Rough figures, taken from calculations and perturbed at random

Task: estimate the approximate HSE06 result for fluorine migration by the interstitial mechanism in MgO (space group Fm-3m) (rock-salt, charge -1).
Answer: diffusion barrier (in all three dimensions) 0.4 eV

Q: What does approximate HSE06 give for N substituting O and migrating via a O vacancy in charge state +1 in TiO2 (space group P42/mnm) (rutile) (remark: The test that the top is a first-order saddle didn't settle)?
A: The migration barrier (in all three dimensions) is 1.47 eV.

Task: estimate the approximate r2SCAN result for substitutional Sn on the Si sublattice diffusing with a Si vacancy in the +1 charge state in SiC (space group F-43m) (3C, unpaired electrons: 1).
Answer: migration energy (in all three dimensions) 7.57 eV

Task: estimate the approximate HSE06 result for Na on interstitial sites carrying total charge +1 in ZnS (zinc-blende).
Answer: migration enthalpy (in all three dimensions) 0.78 eV

Task: estimate the approximate HSE06 result for Sb on interstitial sites carrying total charge +1 in GaP (zinc-blende).
Answer: migration barrier (in all three dimensions) 1.52 eV

Task: estimate the approximate r2SCAN result for diffusing Ti interstitials carrying total charge +2 in AlN (wurtzite, unpaired electrons: 2) (remark: r2SCAN's barrier changed by +0.32 eV from the smaller supercell to the larger, so it may not be converged in the cell's size; The lowest form's or the saddle's largest moves, in the smaller cell and then in HSE06, add up to over 0.8 Å, so HSE06's value is less sure).
Answer: migration enthalpy (within the (0 0 1) plane) 2.01 eV

Task: estimate the approximate r2SCAN result for Al substituting Zr and migrating via a Zr vacancy [-5] in ZrO2 (tetragonal) (remark: The guest and the vacancy have formal charges of one sign, so they may repel, and be kept together only by the definition; With this defect the whole of the smaller supercell can distort from the tetragonal structure, and fall in r2SCAN by 0.8 eV; The lowest form's or the saddle's largest moves, in the smaller cell and then in HSE06, add up to over 0.8 Å, so HSE06's value is less sure).
Answer: migration barrier (along [0 0 1]) 2.29 eV

Q: What does approximate HSE06 give for the +1 state of Cu on interstitial sites in LaAlO3 (space group R-3c) (rhombohedral)?
A: The kinetic barrier to long-range diffusion (in all three dimensions) is 1.45 eV.

Task: estimate the approximate HSE06 result for interstitial P diffusion in HfZrO4 (space group Pc) (ordered ferroelectric, charge +5) (remark: r2SCAN's barrier changed by -0.33 eV from the smaller supercell to the larger, so it may not be converged in the cell's size).
Answer: activation energy for migration (along [1 0 0]) 1.37 eV

Task: estimate the approximate r2SCAN result for interstitial Ar [0] in SiO2 (α-quartz).
Answer: hopping barrier for long-range diffusion (along [0 0 1]) 0.13 eV

Q: What does approximate HSE06 give for mobile interstitial Co in the +1 charge state in GaAs (space group F-43m) (zinc-blende, unpaired electrons: 2) (remark: The search reached its limit of time before it had tried every likely hop, so a lower path is likelier than usual)?
A: The diffusion barrier (in all three dimensions) is 0.65 eV.

Task: estimate the approximate r2SCAN result for interstitially diffusing He in charge state 0 in ZnTe (zinc-blende).
Answer: activation energy for migration (in all three dimensions) 0.31 eV